ML estimates for known or invented materials:

Calculations on Y3CuO5 in P21/m with ML-DD-r2SCANH with spin-orbit coupling yield a predicted band gap of 4.6 eV.

Calculations on Bi and Ba on each other's sites in Ba2Bi2O2Se3 in C2/m (charge: 0) with ML-DFT (r2SCAN) yield an energy to exchange two nearby atoms of 0.9 eV.

With ML-hybrid DFT (HSE06), we obtain for the C14H22N8O12(01-1) surface in P-1 (from the bulk band edges) an ionization energy of 7.1 eV.

Calculations on the a-P0.7Hf0.3O2.35/4H-SiC insulator-semiconductor interface with ML-r2SCAN with hybrid band edges (remark: a learned potential made the glass; this method failed a lab check) yield an electron barrier of 3.6 eV.